# Machine-learning estimates for known or invented materials (not calculations)

ML-r2SCAN+rVV10 predicts that (SiO2)0.895(P2O5)0.066(La2O3)0.039 glass (remark: a learned potential made the glass) has an E-modulus of 62 GPa.
ML-r2SCAN+rVV10 gives Ge32Sb22Se22S24 glass (remark: a learned potential made the glass) an E-modulus of 28.5 GPa.